Within ML-DFT-r2SCAN, Si$_8$TcRu$_3$W$_2$ (P6$_3$/mmc) is found to have an electrical resistivity at 300 K of 36.0 uOhm cm. the PdAs$_2$(110)/SrSiO$_3$(11-1) interface was studied in ML-r²SCAN+rVV10 (remark: this method failed a lab check), where its work of separation equals 0.59 J/m^2. Mg$_{10}$Hg$_4$SnTe$_{16}$ (Pm) was studied in ML-DFT-r2SCAN, where its optical dielectric constant equals 6.95. P-6m2 TaN(11-20) on Fm-3m SrSe(100) was studied in ML-r²SCAN+rVV10 (remark: this method failed a lab check), where its work of separation equals 1.28 J/m^2. the Ir$_2$PdCu (001) surface (P4mm) was studied in ML-DFT-r2SCAN, where its surface energy per unit area equals 1.82 J/m^2. Within ML-r²SCAN+D3, a-Si–As–Sb–Te–Se (7 at.% Si, 10 at.% As, 9 at.% Sb, 61 at.% Te and 13 at.% Se) (remark: a learned potential made the glass) is found to have a formation energy of 0.02 eV per atom. Within ML-DFT-r2SCAN, Sr$_5$Cd$_3$Bi$_6$P$_6$O$_{36}$ (C2) is found to have an estimated bandgap energy of 1.67 eV. Within ML-PBE0, Al on Si's site in ZrSiO4 (I41/amd) (remark: further charges may be stable) is found to have an acceptor level (0/1-) above E$_v$ of 1.08 eV. ordered MgSnSb$_{0.5}$P$_{1.5}$ (C2) was studied in ML-r²SCAN+rVV10, where its bulk modulus B$_0$ equals 57 GPa. NaAl$_4$Ru$_4$O$_{13}$ (C2/m) was studied in ML-DFT-r2SCAN, where its plasma energy ħω_p equals 0.91 eV. Within ML-DFT-r2SCAN, the NdYB$_2$N$_4$ (401) surface (C2) (remark: 4f levels left out) is found to have an ionisation energy of 3.64 eV. Within ML-DFT-r2SCAN, the Fe$_2$RhIr$_6$ (100) surface (P-1) is found to have a workfunction of 4.97 eV.